Machine-learning estimates, not calculations

- wurtzite BeO, empty Be lattice site and Ga at a site normally held by Be on neighbouring sites: surrogate HSE06 binding energy of the complex formed via Ga_Be(-1) + v_Be(-2) → Ga_Be–v_Be(-3) -0.61 eV
- monoclinic HfO2 (P21/c), Br on O's site next to F on O's site: ML-HSE06 binding energy of the neutral pair 1 eV
- HfSiO4 (I41/amd), P atom occupying a Hf site next to a Re atom occupying a Si site: estimated HSE06 (remark: shallow levels aren't counted) charge transition level (0/-1) below the conduction band minimum 2.58 eV
- diamond cubic Si (Fd-3m), Mg_Si substitutional defect as a nearest neighbour of a single Ga atom replacing Si: ML-HSE06 binding energy (positive if they attract) (Fermi level at mid-gap) 0.74 eV
- 4H-SiC (P63mc), interstitial K next to interstitial N: estimated HSE06 neutral complex dissociation energy 2.42 eV
- monoclinic ZrO2, extra Fe atom between lattice sites adjacent to In occupying one Zr site: estimated HSE06 energy lowering upon pairing, In_Zr(-1) + Fe_i(-2) → In_Zr–Fe_i(-3) 0.16 eV
- fluorite CeO2, B on Ce's site next to Sn on Ce's site: ML-predicted HSE06 (remark: shallow levels aren't counted) energy of the +3/+2 transition above the valence band top 0.41 eV
- rhombohedral YOF, +1 state of diffusing Hf interstitials: ML-r2SCAN migration barrier 1.78 eV